Surrogate-model predictions

formula  case  method  remark  (+2/+3) thermodynamic transition level below the conduction band edge [eV]
AlN  complex of Sn substituting for Al and a vanadium interstitial  ML-estimated HSE06  shallow levels aren't counted  3.65